Machine-learning estimates, not calculations

compound & theory & remark & work of separation [J/m²] \\
\hline
P$\bar{3}$m1 Sb$_2$Te(0001) with a Pm$\bar{3}$m PdCu$_3$(111) overlayer & surrogate r2SCAN+rVV10 & - & 1.46 \\
P6/mmm MgB$_2$(10$\bar{1}$1) with a P6$_3$/mmc Ru(10$\bar{1}$1) overlayer & surrogate r2SCAN+rVV10 & - & 4.33 \\
Pm$\bar{3}$m LaCd(111) with a Fd$\bar{3}$m HfW$_2$(111) overlayer & surrogate r2SCAN+rVV10 & - & 3.84 \\
Pm$\bar{3}$m TmTl(110) with a P6$_3$/mmc Sr(0001) overlayer & surrogate r2SCAN+rVV10 & - & 1.34 \\
P2/c ScTaO$_4$(010) with a Fdd2 PdF$_4$(010) overlayer & surrogate r2SCAN+rVV10 & - & 1.59 \\
Pna21 MgGeN2(010) on Pmc21 InGaN2(010) [wurtzite (10-10)] & surrogate r2SCAN+rVV10 & - & 1.79 \\
F-43m SiGe(110) on R-3m KYS2(10-14) & surrogate r2SCAN+rVV10 & - & 0.66 \\
Cu(001) deposited on rock salt-structured ZrC(001) & surrogate r2SCAN+rVV10 & this method has passed no lab check, and failed one on pairs that react & 2.45 \\
Fd$\bar{3}$m ZrMo$_2$(110) with a Fd$\bar{3}$m LiZn(100) overlayer & surrogate r2SCAN+rVV10 & - & 2.71 \\
Imm2 Cu2SnTe3(010) on Pm-3m NbRh3(110) & surrogate r2SCAN+rVV10 & - & 2.5 \\
La(001) deposited on molybdenum disilicide-structured MoSi$_2$(001) & surrogate r2SCAN+rVV10 & this method has passed no lab check, and failed one on pairs that react & 3.22 \\
Pm$\bar{3}$m YbHg(110) with a Fd$\bar{3}$m LuIr$_2$(100) overlayer & surrogate r2SCAN+rVV10 & - & 2.99 \\